{"compound": "cubic Co2MnSi(111)/pyrochlore Ca2Ta2O7(110) Schottky contact", "method": "ML-r2SCAN+rVV10 with HSE06 band edges", "remark": "this method failed a lab check", "electron barrier height [eV]": 1.2}
{"compound": "LaSnF7", "space_group": "P21, no. 4", "method": "ML-HSE06 hybrid DFT", "predicted energy band gap [eV]": 7.8}